Neural-network predictions for materials that may not exist.

Calculations on the 4H-SiC/a-Zr$_{0.9}$Ti$_{0.1}$O$_2$ interface with ML-r²SCAN with hybrid band edges (remark: a learned potential made the glass; this method failed a lab check) yield an electron barrier of 0.15 eV.
Calculations on Gd$_2$Zn(SO$_4$)$_2$(TeO$_3$)$_2$ (P$\bar{1}$) with ML-r²SCAN yield a mean electron mass of 8.3 m_e.
With ML-r²SCAN+rVV10, we obtain for the CaMg$_2$Sb$_2$(0001) (P$\bar{3}$m1)/aluminum diboride (10$\bar{1}$1) (P6/mmm) interface, coincidence cell 4 (remark: this method failed a lab check) a work of separation of 1.06 J/m².
With ML-HSE06, we obtain for the strontium hafnium vanadium oxide Sr$_{24}$Hf$_5$VO$_{36}$ (P$\bar{1}$) an estimated band gap of 3.14 eV.
With ML-r²SCAN, we obtain for RbCdClF2 (P4mm) a mean electron mass of 0.47 m_e.
Calculations on the sodium interstitial in zinc tin trioxide (ZnSnO$_3$) (R3c) with an ML model of the study of a defect (r²SCAN, against HSE06's band edges) (remark: further charges may be stable) yield a defect's formation energy in mid-gap, under the growth that favours it of 0.93 eV.
Calculations on Sr$_2$CaBN$_3$ (P4/mmm) with ML-r²SCAN yield a mean electron mass of 0.36 m_e.
With ML-r²SCAN, we obtain for Mg in the Ir matrix (T = 450 K) a free energy of segregation to grain boundaries of -0.45 eV.
With ML-r²SCAN+rVV10, we obtain for the (010) surface of CsAuI2Cl2 (P21/c) an ionization energy of 6.23 eV.
Calculations on a (11$\bar{2}$0) slab of Zr$_2$Sc$_4$Nb$_9$C$_{12}$N$_6$ (R$\bar{3}$m) with ML-r²SCAN yield a work function of 3.71 eV.
Calculations on B2SeI2O (C2) with ML-r²SCAN+rVV10 yield a bulk modulus of 20.3 GPa.
With ML-r²SCAN+rVV10, we obtain for amorphous Sb33As38Se15Te14 (remark: a learned potential made the glass) a Young's modulus of 26.1 GPa.
Calculations on ZrRu2 on Si(110), with segregated Pd with ML-r²SCAN with HSE06 band edges (remark: this method failed a lab check) yield an electron barrier of 0.53 eV.
Calculations on In and Mg on each other's sites in La-Mg-In compound LaMgIn$_3$ (I$\bar{4}$m2) (charge: 0) with ML-r²SCAN yield an energy to exchange two nearby atoms of 0.20 eV.
With ML-r²SCAN, we obtain for TaMoN on In2AsP(001) an interface energy of 0.35 J/m².
With ML-r²SCAN, we obtain for a GaRu gate electrode on a-Al$_2$O$_3$ (remark: a learned potential made the glass; this method failed a lab check) an effective work function of 4.03 eV.
With ML-r²SCAN, we obtain for the Au-Pd compound Au$_6$Pd (C2/m) an energy of formation of -0.03 eV/atom.
With an ML model of a dielectric-dependent hybrid + SOC, we obtain for the β-Ga$_2$O$_3$/β-Al$_{0.25}$In$_{0.5}$Ga$_{1.25}$O$_3$ interface grown on β-Al$_{1.5}$Ga$_{0.5}$O$_3$($\bar{2}$01) (remark: this method failed a lab check) a hole barrier from the first layer into the second of -0.44 eV.
With ML-r²SCAN+U, we obtain for Pd3S5F (Pmn21) a bulk modulus of 63 GPa.
Calculations on interstitial gallium ($\mathrm{Ga_{i}}$) diffusion in gallium boride GaB$_2$ (P6/mmm) (path: the easiest) with ML-r²SCAN on a learned potential's paths yield a migration barrier of 0.46 eV.
With ML-r²SCAN+rVV10 with HSE06 band edges, we obtain for magnesium fluoride (101) with a Pt$_3$Sn(111) overlayer an electron barrier of 3.74 eV.
Calculations on P63/mmc Hf2S(0001) on P63mc BeO(10-10) with ML-r²SCAN+rVV10 with HSE06 band edges (remark: this method failed a lab check) yield an electron barrier of 4.52 eV.
With ML-r²SCAN, we obtain for the Hf$_4$CuSi$_4$/c-BN(001) contact an interface energy of 3.02 J/m².
Calculations on a (100) slab of Rh-Pd-Fe compound RhPd$_2$Fe (Pmma) with ML-r²SCAN yield a surface energy of 1.85 J/m2.
Calculations on a Ti$_3$Ta gate electrode on a-ZrO$_2$, with 4.5 O/nm² at the interface with ML-r²SCAN (remark: a learned potential made the glass; this method failed a lab check) yield an effective work function of 3.69 eV.
With ML-r²SCAN, we obtain for the (101) surface of ScAu2Si2 (I4/mmm) a work function of 3.89 eV.
With ML-r²SCAN+rVV10 with HSE06 band edges, we obtain for praseodymium hexaboride (111) (Pm$\bar{3}$m) on top of lead selenide (111) (Fm$\bar{3}$m) (remark: this method failed a lab check; 4f levels left out) an electron barrier of -0.18 eV.
With ML-r²SCAN+rVV10, we obtain for CsSmSiSe4 (P212121) (at 300 K) an isotopically pure lattice thermal conductivity of 0.65 W/(m K).
With ML-r²SCAN, we obtain for Zr2PdAg9 (P4/mmm) an energy of formation of -0.05 eV/atom.
Calculations on the lanthanum gallium antimonide La$_2$GaSb (Cmcm) with ML-r²SCAN+rVV10 yield a plasma frequency of 1.86 eV.
Calculations on the bismuth tin telluride BiSn$_2$Te$_2$ (P6$_3$/mmc) with ML-r²SCAN+rVV10 yield a bulk modulus of 35.4 GPa.
Calculations on K3EuF6 (P21/c) with ML-r²SCAN yield an energy of formation of -3.39 eV/atom.